Machine-learning estimates, not calculations

1. rhombohedral Ni3C(01-12)/orthorhombic GdAlO3(110) interface: ML-predicted r²SCAN+rVV10 (remark: this method failed a lab check: work of separation) work of separation 1.85 J/m²
2. hexagonal NbSe2(0001)/cubic PtIn2(110) interface: ML-predicted r²SCAN+rVV10 work of separation 1.03 J/m²
3. Sb(0001) on top of V-terminated V2AlC(0001): ML-predicted r²SCAN+rVV10 (remark: this method has passed no lab check, and failed one on pairs that react) work of separation 2.22 J/m²
4. monoclinic Cu2SiSe3(010)/cubic InSb(100) interface: ML-predicted r²SCAN+rVV10 work of separation 0.52 J/m²
5. tetragonal CuGaSe2(110)/orthorhombic Sr2PdO3(001) interface: ML-predicted r²SCAN+rVV10 work of separation 0.57 J/m²
6. Im-3m Fe(110) on P-3m1 Mg3Sb2(0001): ML-predicted r²SCAN+rVV10 (remark: this method failed a lab check: work of separation) work of separation 1.84 J/m²
7. trigonal GaPO4(10-10)/orthorhombic MgNb2O6(100) interface: ML-predicted r²SCAN+rVV10 work of separation 0.63 J/m²
8. rhombohedral Ga2O3(01-12)/hexagonal MoS2(0001) interface: ML-predicted r²SCAN+rVV10 work of separation 0.45 J/m²
9. Im-3m Li(110) on R-3m Al4C3(0001): ML-predicted r²SCAN+rVV10 (remark: this method failed a lab check: work of separation) work of separation 1.03 J/m²
10. Pm-3m MgAg(110) on Fm-3m PbS(111): ML-predicted r²SCAN+rVV10 (remark: this method failed a lab check: work of separation) work of separation 0.53 J/m²
11. hexagonal HfB2(10-11)/cubic AuZn(110) interface: ML-predicted r²SCAN+rVV10 work of separation 2.78 J/m²
12. Mo(110) on top of RuO2(101): ML-predicted r²SCAN+rVV10 (remark: this method has passed no lab check, and failed one on pairs that react) work of separation 4.5 J/m²
13. tetragonal MnPt(001)/rhombohedral PdCoO2(01-15) interface: ML-predicted r²SCAN+rVV10 work of separation 3.62 J/m²
14. P42/mnm TaO2(100) on R-3m Ti5Al2C3(0001): ML-predicted r²SCAN+rVV10 work of separation 3.23 J/m²
15. I4/mmm Pa(110) on Fm-3m NaCl(100): ML-predicted r²SCAN+rVV10 (remark: this method failed a lab check: work of separation) work of separation 0.61 J/m²
16. tetragonal RuO2(110)/orthorhombic NiB(110) interface: ML-predicted r²SCAN+rVV10 work of separation 2.12 J/m²
17. monoclinic LuTaO4(11-1)/monoclinic InTaO4(010) interface: ML-predicted r²SCAN+rVV10 work of separation 0.87 J/m²
18. rhombohedral Sb2Te3(0001)/orthorhombic CaH2(011) interface: ML-predicted r²SCAN+rVV10 work of separation 0.34 J/m²
19. tetragonal RuIn3(001)/cubic LiCl(100) interface: ML-predicted r²SCAN+rVV10 work of separation 0.32 J/m²
20. orthorhombic NiSi(111)/cubic TiRu(111) interface: ML-predicted r²SCAN+rVV10 work of separation 4.75 J/m²
21. rhombohedral AlF3(10-11)/rhombohedral BaNiF6(11-20) interface: ML-predicted r²SCAN+rVV10 work of separation 0.8 J/m²
22. hexagonal BaAg5(11-21)/rhombohedral Sb(01-15) interface: ML-predicted r²SCAN+rVV10 work of separation 1.21 J/m²
23. cubic YMg(100)/orthorhombic SrIn2O4(001) interface: ML-predicted r²SCAN+rVV10 (remark: this method failed a lab check: work of separation) work of separation 2.61 J/m²
24. orthorhombic Nb2C(100)/rhombohedral Ba3Nb2O8(0001) interface: ML-predicted r²SCAN+rVV10 (remark: this method failed a lab check: work of separation) work of separation 1.78 J/m²
25. cubic Nb3Au(110)/rhombohedral Ga7Te10(01-12) interface: ML-predicted r²SCAN+rVV10 (remark: this method failed a lab check: work of separation) work of separation 2.7 J/m²
26. Re(0001) on top of N-terminated tungsten carbide-type TaN(0001): ML-predicted r²SCAN+rVV10 (remark: this method has passed no lab check, and failed one on pairs that react) work of separation 4.56 J/m²
27. cubic Fe3O4(100)/cubic Nb(110) interface: ML-predicted r²SCAN+rVV10 work of separation 2.98 J/m²
28. cubic TiN(100)/hexagonal K3Bi(10-11) interface: ML-predicted r²SCAN+rVV10 (remark: this method failed a lab check: work of separation) work of separation 0.43 J/m²
29. Fddd TiGe2(111) on Fm-3m Ni(111): ML-predicted r²SCAN+rVV10 work of separation 3.02 J/m²
30. P42/mnm CoGa3(100) on P42/ncm AuI(001): ML-predicted r²SCAN+rVV10 (remark: this method failed a lab check: work of separation) work of separation 0.57 J/m²
31. cubic ThGe(100)/trigonal ZrS2(0001) interface: ML-predicted r²SCAN+rVV10 (remark: this method failed a lab check: work of separation) work of separation 0.93 J/m²
32. Fm-3m Ag(100) on I4/m Ti4O5(001): ML-predicted r²SCAN+rVV10 work of separation 1.44 J/m²